Estimates for ideal, clean interfaces

## Pm-3m Fe4N(100) on R-3m SnSb2Te4(0001)
ML-r2SCAN+rVV10 results
remark: this method failed a lab check: work of separation
W$_{sep}$: 1.88 J/m^2

## tetragonal TiGa$_{3}$(101)/orthorhombic Pt$_{2}$Ge$_{3}$(100) junction
ML-r2SCAN+rVV10 results
W$_{sep}$: 2.87 J/m^2

## orthorhombic HfGe$_{2}$(010)/orthorhombic BaZnOS(010) junction
ML-r2SCAN+rVV10 results
remark: this method failed a lab check: work of separation
W$_{sep}$: 0.96 J/m^2

## P63/mmc Tm(10-10) on Cmcm Hf3AlN(010)
ML-r2SCAN+rVV10 results
W$_{sep}$: 3.2 J/m^2

## Cu3Au(111) on VN(001) (rock salt structure)
ML-r2SCAN+rVV10 results
remark: this method has passed no lab check, and failed one on pairs that react
W$_{sep}$: 1.66 J/m^2

## Ru(0001)–scheelite-structured CaWO$_{4}$(112) interface
ML-r2SCAN+rVV10 results
remark: this method failed a lab check: a work of adhesion's change between two substrates
W$_{sep}$: 0.94 J/m^2

## cubic Al(111)/rhombohedral PtTe(0001) junction
ML-r2SCAN+rVV10 results
W$_{sep}$: 0.83 J/m^2

## Pm-3n V3Si(110) on Pnma ThSe2(100)
ML-r2SCAN+rVV10 results
remark: this method failed a lab check: work of separation
W$_{sep}$: 2.22 J/m^2

## tetragonal Cu$_{2}$ZnSnSe$_{4}$(100)/tetragonal MgGeAs$_{2}$(100) junction
ML-r2SCAN+rVV10 results
W$_{sep}$: 1.44 J/m^2

## rhombohedral TlErS$_{2}$(0001)/rhombohedral MgAl$_{2}$Se$_{4}$(0001) junction
ML-r2SCAN+rVV10 results
W$_{sep}$: 0.17 J/m^2

## orthorhombic PdSi(111)/orthorhombic CuTe(001) junction
ML-r2SCAN+rVV10 results
W$_{sep}$: 0.81 J/m^2

## tetragonal ZnF$_{2}$(101)/tetragonal MgF$_{2}$(101) junction
ML-r2SCAN+rVV10 results
W$_{sep}$: 1.78 J/m^2

## hexagonal V$_{2}$AlC(0001)/orthorhombic LaRh(111) junction
ML-r2SCAN+rVV10 results
W$_{sep}$: 3.24 J/m^2

## cubic ZnS(100)/trigonal BaMg$_{2}$As$_{2}$(0001) junction
ML-r2SCAN+rVV10 results
W$_{sep}$: 1.13 J/m^2

## Rh(001) on VSi2(11−21) (C40 structure)
ML-r2SCAN+rVV10 results
remark: this method has passed no lab check, and failed one on pairs that react
W$_{sep}$: 5.14 J/m^2

## rhombohedral ScAlCO(10$\bar{1}$1)/cubic PtP$_{2}$(100) junction
ML-r2SCAN+rVV10 results
W$_{sep}$: 1.94 J/m^2